Estimated by a model fitted to DFT

Crystal  Symmetry  System  Method  Remark  Result
monoclinic gallia  -  La-Si pair (La_{Ga}–Si_{Ga})  ML-estimated HSE06  -  pair binding energy (neutral pair from neutral constituents, isolated defects minus complex) 0.16 eV
4H-carborundum  -  O-Sb pair (O_{C}–Sb_{C})  ML-estimated HSE06  -  pair binding energy (EF = Ev + Eg/2, isolated defects minus complex) 0.07 eV
zinc-blende cadmium(II) telluride  -  He diffusing interstitially, 2+ charge state  estimated r2SCAN  -  migration barrier 0.64 eV
polar orthorhombic hafnium dioxide  Pca21  Nb-S pair (Nb_{Hf}–S_{O})  ML-predicted HSE06  shallow levels aren't counted  acceptor ionization energy (0/-) 4.38 eV
hexagonal gallium mononitride  -  C-K pair (C_{N}–K_{i})  estimated HSE06  -  pair binding energy (C_{N}^{-} + K_{i}^{+} ⇌ (C_{N}-K_{i})^{0}, isolated defects minus complex) 0.67 eV
zincite (zinc monoxide)  -  Cr-Mn pair (Cr_{i}–Mn_{i})  estimated HSE06  -  pair binding energy (Cr_{i}^{+} + Mn_{i}^{0} ⇌ (Cr_{i}-Mn_{i})^{+}, isolated defects minus complex) 0.86 eV
CoSi2  Fm-3m  O migration by the vacancy mechanism, fluorite-type, on Co's site, paired with a vacancy of Co  ML-predicted r2SCAN  -  migration barrier 3.63 eV
low quartz (silicon(IV) oxide)  -  Ag-C pair (Ag_{Si}–C_{Si})  ML-predicted HSE06  shallow levels aren't counted  ε(-/2-) − Ev 3.34 eV
ordered Hf0.5Zr0.5O2  Pc  P-Si pair (P_{Zr}–Si_{Hf}), compositionally ordered alloy  ML-predicted HSE06  -  pair binding energy (Fermi level at the host's own trapped hole's level, isolated defects minus complex) 0.66 eV
zinc-blende InP  F-43m  C on P's site next to interstitial Be  ML-estimated HSE06  -  pair binding energy (p-type limit, EF = Ev, isolated defects minus complex) 1.25 eV
alpha-aluminium oxide  R-3c  Sn-Zn pair (Sn_{Al}–Zn_{Al})  ML-estimated HSE06  shallow levels aren't counted  ε(0/2-) − Ev 6.29 eV
2H-MoS2  P63/mmc  C on S's site next to Zn on Mo's site  ML-estimated HSE06  -  pair binding energy (neutral pair from neutral constituents, isolated defects minus complex) 1.11 eV